tetragonal Ba₂HfS₄(001) contacted by hexagonal TaS₂(0001) was studied in ML-r2SCAN+rVV10 with HSE06 band edges (remark: this method failed a lab check), where its electron barrier equals 1.34 eV.

orthorhombic BaBr₂(100) contacted by hexagonal Ni₃N(0001) was studied in ML-r2SCAN+rVV10 with HSE06 band edges (remark: this method failed a lab check), where its electron barrier equals 2.02 eV.

orthorhombic MgB₇(001) contacted by bcc W(110) was studied in ML-r2SCAN+rVV10 with HSE06 band edges (remark: this method failed a lab check), where its electron barrier equals 0.74 eV.

Within ML-r2SCAN+rVV10 with HSE06 band edges, zinc-blende AlSb(111)B contacted by orthorhombic ZrPtGe(100), lattice match 3 (remark: this method failed a lab check) is found to have an electron barrier of 1.00 eV.

orthorhombic La₂TiO₅(001) contacted by α-Ga(100) was studied in ML-r2SCAN+rVV10 with HSE06 band edges (remark: this method failed a lab check), where its electron barrier equals 1.30 eV.

rhombohedral MgPSe₃(0001) contacted by hexagonal TaSi₂(101̄0) was studied in ML-r2SCAN+rVV10 with HSE06 band edges (remark: this method failed a lab check), where its electron barrier equals 1.36 eV.

Within ML-r2SCAN+rVV10 with HSE06 band edges, I4/mmm Mn2Au(110) on R-3 BiI3(0001) (remark: this method failed a lab check) is found to have an electron barrier of -0.17 eV.

Within ML-r2SCAN+rVV10 with HSE06 band edges, P63/mmc La(0001) on Pnma SrZrO3(010) (remark: this method failed a lab check) is found to have an electron barrier of 0.60 eV.

cubic BeS(111)A contacted by CsCl-type TbZn(110), lattice match 2 was studied in ML-r2SCAN+rVV10 with HSE06 band edges (remark: this method failed a lab check; 4f levels left out), where its electron barrier equals 1.08 eV.

α-ThSiO₄(100) contacted by fcc Au(111) was studied in ML-r2SCAN+rVV10 with HSE06 band edges (remark: this method failed a lab check), where its electron barrier equals 3.38 eV.

Within ML-r2SCAN+rVV10 with HSE06 band edges, R-3m Sb(01-15) on F-43m CdS(110) (remark: this method failed a lab check) is found to have an electron barrier of 0.43 eV.

Within ML-r2SCAN+rVV10 with HSE06 band edges, rock-salt TmN(100) contacted by fcc Ag(100) (remark: this method failed a lab check; 4f levels left out) is found to have an electron barrier of -0.03 eV.

Within ML-r2SCAN+rVV10 with HSE06 band edges, cubic Ge(110) contacted by tetragonal MoSi₂(001) (remark: this method failed a lab check) is found to have an electron barrier of 0.69 eV.

Within ML-r2SCAN+rVV10 with HSE06 band edges, Fm-3m ErAs(100) on P21/m ZrSe3(001) (remark: this method failed a lab check; 4f levels left out) is found to have an electron barrier of 0.16 eV.

orthorhombic Ba₂ZnBi₂(010) contacted by fcc Al(100) was studied in ML-r2SCAN+rVV10 with HSE06 band edges (remark: this method failed a lab check), where its electron barrier equals 0.18 eV.

trigonal SnS₂(0001) contacted by cubic Sc₃InN(111) was studied in ML-r2SCAN+rVV10 with HSE06 band edges (remark: this method failed a lab check), where its electron barrier equals 0.65 eV.

PbFCl-type BaHBr(001) contacted by cubic TbHg(100) was studied in ML-r2SCAN+rVV10 with HSE06 band edges (remark: this method failed a lab check; 4f levels left out), where its electron barrier equals 0.56 eV.

Within ML-r2SCAN+rVV10 with HSE06 band edges, I41/amd YSi2(001) on I4/mmm Bi2O2Se(103) (remark: this method failed a lab check) is found to have an electron barrier of -0.51 eV.

cubic SrO(100) contacted by B2 HoRh(110) was studied in ML-r2SCAN+rVV10 with HSE06 band edges (remark: this method failed a lab check; 4f levels left out), where its electron barrier equals 0.84 eV.

Within ML-r2SCAN+rVV10 with HSE06 band edges, P4/mmm TiAlN2(001) [rock salt (100)] on P4/nmm BaHBr(001) (remark: this method failed a lab check) is found to have an electron barrier of 0.17 eV.

hexagonal Na₃P(101̄0) contacted by rutile RuO₂(101) was studied in ML-r2SCAN+rVV10 with HSE06 band edges (remark: this method failed a lab check), where its electron barrier equals 0.43 eV.

Within ML-r2SCAN+rVV10 with HSE06 band edges, defect chalcopyrite ZnAl₂Se₄(100) contacted by hexagonal Pt₂Ge(101̄0) (remark: this method failed a lab check) is found to have an electron barrier of 1.85 eV.

trigonal CaSb₂O₆(101̄2) contacted by cubic LaPd₃(100) was studied in ML-r2SCAN+rVV10 with HSE06 band edges (remark: this method failed a lab check), where its electron barrier equals 0.46 eV.

Within ML-r2SCAN+rVV10 with HSE06 band edges, P63/mmc Zn(0001) on P3121 Te(10-10) (remark: this method failed a lab check) is found to have an electron barrier of 0.20 eV.